Task: estimate the ML-r2SCAN+rVV10 result for the NiSi₂(111)/single-layer GaTe junction.
Answer: unrelaxed work of separation 0.31 J/m²